cubic CoAl(100) on tetragonal ZnSnAs₂(101) was studied in ML-r2SCAN+rVV10 with HSE06 band edges (remark: this method failed a lab check), where its n-type Schottky barrier height equals 0.34 eV.